Estimates for ideal, clean interfaces

- hexagonal terbium(0001)/hexagonal YCu$_5$(11$\bar{2}$1) interface: surrogate r2SCAN+rVV10 work of separation 3 J/m²